compound & space group & theory & direction-averaged phonon thermal conductivity of the isotopically pure crystal at 300 K from the Boltzmann transport equation with r2SCAN [W/mK] \\
\hline
orthorhombic praseodymium aluminate & Pnma & ML-r²SCAN & 9.1 \\